Neural-network predictions for real and hypothetical materials (not simulated directly)

Fe3Ag3SbSe3 (P-42m)
functional: ML-r²SCAN
ρλ product along the least favorable axis: 191 ×10⁻¹⁶ Ω m²

Ag4Ga3Mg (Immm)
functional: ML-r²SCAN
ρλ product along the least favorable axis: 12.5 ×10⁻¹⁶ Ω m²